Surrogate-model predictions

* Al2O3 in C2/m, chlorine migration by the vacancy mechanism, θ-phase, on O's site, paired with a vacancy of O, charge -1: ML-predicted r2SCAN rate-limiting migration barrier 4.75 eV